Machine-learning estimates (not calculations):

ML-r2SCAN+rVV10 with HSE06 band edges predicts that the V_{Mo} defect in MoOS (P-6m2) (defect formation energy minimized over growth conditions) (remark: further charges may be stable) has a ΔEf(q = +2) with the Fermi energy at the VBM of 4.73 eV. ML-r2SCAN+rVV10 with HSE06 band edges gives the Ni_{Cd} defect in Cd2HgSe2S (Cmc21) (defect formation energy minimized over growth conditions) (remark: further charges may be stable) a ΔEf(q = +2) with the Fermi energy at the VBM of 0.96 eV. ML-r2SCAN with HSE06 band edges gives the Ti_{i} defect in Si (Fd-3m) (defect formation energy minimized over growth conditions) (remark: further charges may be stable) a ΔEf(q = +2) with the Fermi energy at the VBM of 2.26 eV. ML-r2SCAN with HSE06 band edges predicts that Mg vacancy in MgGeO3 (R-3) (in the growth that favours it most) (remark: further charges may be stable) has a ΔEf(q = +2) with the Fermi energy at the VBM of 2.24 eV. ML-r2SCAN with HSE06 band edges predicts that the V_{S} defect in Cu2SbBSe3S (Cm) (defect formation energy minimized over growth conditions) (remark: further charges may be stable) has a ΔEf(q = +2) with the Fermi energy at the VBM of 1.69 eV. ML-r2SCAN with HSE06 band edges predicts that the Ti_{Si} defect in Sr2SiO4 (Pnma) (defect formation energy minimized over growth conditions) (remark: further charges may be stable) has a ΔEf(q = +2) with the Fermi energy at the VBM of -0.34 eV. ML-r2SCAN+rVV10 with HSE06 band edges predicts that the V_{Ca} defect in HgCa3Se4 (P-43m) (defect formation energy minimized over growth conditions) (remark: further charges may be stable) has a ΔEf(q = +2) with the Fermi energy at the VBM of 0.55 eV. ML-r2SCAN with HSE06 band edges gives the Pm_{Ge} defect in ordered Ge0.25Si0.75O2 (P3221) (defect formation energy minimized over growth conditions) (remark: further charges may be stable) a ΔEf(q = +2) with the Fermi energy at the VBM of 2.20 eV. ML-r2SCAN with HSE06 band edges predicts that the V_{La} defect in La2Si2O7 (Fd-3m) (defect formation energy minimized over growth conditions) (remark: further charges may be stable) has a ΔEf(q = +2) with the Fermi energy at the VBM of 3.10 eV. ML-r2SCAN with HSE06 band edges gives Si on Mg's site in MgBeSi2As4 (I-4) (in the growth that favours it most) (remark: further charges may be stable) a ΔEf(q = +2) with the Fermi energy at the VBM of -0.70 eV. ML-r2SCAN with HSE06 band edges gives the V_{Zn} defect in Be2ZnS3 (Cc) (defect formation energy minimized over growth conditions) (remark: further charges may be stable) a ΔEf(q = +2) with the Fermi energy at the VBM of 1.71 eV. ML-r2SCAN with HSE06 band edges gives Al on C's site in Mg2C3 (Pnnm) (in the growth that favours it most) (remark: further charges may be stable) a ΔEf(q = +2) with the Fermi energy at the VBM of 2.88 eV. ML-r2SCAN with HSE06 band edges gives the O_{i} defect in GaY3O6 (Cmc21) (defect formation energy minimized over growth conditions) (remark: further charges may be stable) a ΔEf(q = +2) with the Fermi energy at the VBM of 1.01 eV. ML-r2SCAN with HSE06 band edges predicts that the N_{O} defect in Bi2TbO4Br (P4/mmm) (defect formation energy minimized over growth conditions) (remark: further charges may be stable) has a ΔEf(q = +2) with the Fermi energy at the VBM of 1.49 eV. ML-r2SCAN+rVV10 with HSE06 band edges predicts that the Sb_{Te} defect in NaKTe (Pnma) (defect formation energy minimized over growth conditions) (remark: further charges may be stable) has a ΔEf(q = +2) with the Fermi energy at the VBM of 0.58 eV. ML-r2SCAN with HSE06 band edges predicts that the Cr_{Si} defect in ordered Ba1.5Ca0.5Si (Ibam) (defect formation energy minimized over growth conditions) (remark: further charges may be stable) has a ΔEf(q = +2) with the Fermi energy at the VBM of 1.15 eV. ML-r2SCAN with HSE06 band edges predicts that Cl on F's site in BaF2 (Pnma) (in the growth that favours it most) (remark: further charges may be stable) has a ΔEf(q = +2) with the Fermi energy at the VBM of -2.11 eV. ML-r2SCAN with HSE06 band edges gives the V_{Sb} defect in chalcopyrite MgSiSb2 (defect formation energy minimized over growth conditions) (remark: further charges may be stable) a ΔEf(q = +2) with the Fermi energy at the VBM of 2.60 eV. ML-r2SCAN with HSE06 band edges predicts that the V_{Al} defect in AlF3 (R-3c) (defect formation energy minimized over growth conditions) (remark: further charges may be stable) has a ΔEf(q = +2) with the Fermi energy at the VBM of 4.14 eV. ML-r2SCAN+rVV10 with HSE06 band edges gives the V_{Se} defect in Zn2Ga8As8Ir2Se5 (P2) (defect formation energy minimized over growth conditions) (remark: further charges may be stable) a ΔEf(q = +2) with the Fermi energy at the VBM of 1.94 eV. ML-r2SCAN with HSE06 band edges gives the Cs_{i} defect in NpY2Cs2S6 (C2/m) (defect formation energy minimized over growth conditions) (remark: further charges may be stable) a ΔEf(q = +2) with the Fermi energy at the VBM of -1.10 eV. ML-r2SCAN+rVV10 with HSE06 band edges gives the Cd_{i} defect in ordered Cd0.75Mg0.25Te (P-43m) (defect formation energy minimized over growth conditions) (remark: further charges may be stable) a ΔEf(q = +2) with the Fermi energy at the VBM of -0.70 eV. ML-r2SCAN+rVV10 with HSE06 band edges gives the S_{Zn} defect in ordered ZnTe0.5S0.5 (Cm) (defect formation energy minimized over growth conditions) (remark: further charges may be stable) a ΔEf(q = +2) with the Fermi energy at the VBM of 2.92 eV. ML-r2SCAN with HSE06 band edges gives Te on P's site in RuP2 (Pnnm) (in the growth that favours it most) (remark: further charges may be stable) a ΔEf(q = +2) with the Fermi energy at the VBM of 0.70 eV.